Q: What does ML-r2SCAN+rVV10 give for amorphous Sb32Mg14S54 (remark: a learned potential made the glass)?
A: The density is 3.91 g/cm³.

Q: What does ML-r²SCAN give for Gd(OH)₂Br in P2₁/m, No. 11 (remark: without LO-TO splitting)?
A: The top optical phonon is 3775 cm-1.

Q: What does an ML model of the study of a defect (r2SCAN, against HSE06's band edges) give for interstitial Ni in LiAlS2 in I-42d (remark: further charges may be stable)?
A: The defect's formation energy in mid-gap, under the growth that favours it is 1.71 eV.

Q: What does ML-r²SCAN give for amorphous SiO2/HfO2 with an oxide layer of 75% Gd and 25% Sm (remark: a learned potential made the glass; this method failed a lab check; the HfO2 is largely crystalline)?
A: The threshold shift is -0.461 V.

Q: What does ML-r²SCAN give for ScCuPb in P6₃/mmc, No. 194?
A: The energy of formation is -0.27 eV/atom.

Task: estimate the ML model of a dielectric-dependent hybrid+SOC result for the KNbO₃–SrSnₓTi₁₋ₓO₃ (x = 0.75) heterointerface (substrate: Sr₀.₅Ca₀.₅HfO₃(001)) (remark: this method failed a lab check).
Answer: electron barrier from the first layer into the second 1.73 eV

Task: estimate the ML-r²SCAN result for La₅Rh₃Al₂ in I2₁3, No. 199.
Answer: shear modulus 18.6 GPa

Task: estimate the ML-HSE result for N on O's site in HfO2 in P21/c (remark: further charges may be stable).
Answer: transition level above valence band (+1/0) 1.69 eV

Q: What does ML-r²SCAN give for Zn₃GaN₃ in P2₁2₁2₁, No. 19?
A: The hole mass is 1.26 m_e.

Q: What does ML-HSE give for ScInTe₂ in R3̄m, No. 166?
A: The predicted band gap is 0.05 eV.

Q: What does ML-r²SCAN give for NaBSnTeSe₆ in C2, No. 5?
A: The electronic permittivity by r2SCAN is 8.8.

Q: What does ML-r2SCAN+rVV10 give for Si₇IrTe₁₆ in I4̄, No. 82?
A: The energy of formation is 0.00 eV/atom.